A fitted model's guesses for materials that may not exist:

CuCr2V2Ca3O12 [P-1] by ML-r2SCAN+U => log moment slope with log volume 0.22